# Approximate values from a learned model (not first-principles results)

| formula | symmetry | functional | estimated bandgap energy [eV] |
|---|---|---|---|
| monoclinic CuH3F6 | P2_1/c, monoclinic | ML-r2SCAN meta-GGA | 1.32 |